{"formula": "Li6V7Cr9Tc7O49", "sg": "P-31c", "xc": "ML-r²SCAN+U", "logarithmic derivative of the magnetic moment with respect to volume": 0.36}
{"formula": "RhCr2TiO6 (rhodium chromium titanium oxide)", "sg": "R3", "xc": "ML-r²SCAN+U and HSE06", "maximum shear piezoelectric coefficient d [pC/N]": 6.3}
{"formula": "O2TiP", "sg": "Immm", "xc": "ML-r²SCAN", "root mean square (RMS) electron velocity on the Fermi surface [×10⁵ m/s]": 6.49}
{"formula": "Sr2Mg4CoNi intermetallic", "sg": "P-42m", "xc": "ML-r²SCAN", "imaginary part of the interband dielectric function at 1 eV": 29.8}
{"formula": "Pd(001) on MoB(112) (α-MoB structure)", "xc": "ML-r²SCAN+rVV10", "interfacial separation [Å]": 1.62}
{"formula": "NaTa3S6 (sodium tantalum sulfide)", "sg": "P6_3/mcm", "xc": "ML-r²SCAN", "phonon contribution to the Helmholtz free energy (T = 50 K) [meV per atom]": 42.5}
{"formula": "Ca4As2Se", "sg": "I-42d", "case": "at 300 K", "xc": "ML-r²SCAN", "Cv-weighted anharmonic phonon linewidth as % of frequency": 1.95}
{"formula": "VW3(PO4)6", "sg": "P1", "xc": "ML-r²SCAN+U", "n-type DOS effective mass [m_e]": 5.1}